formula; symmetry; functional; result
Ca4SrTe5; R-3m; ML-r2SCAN+rVV10; distance to the next valence band 0.000 eV
Au3SnP2; I4/mmm; ML-r2SCAN; colour CIELAB (L*) 84.3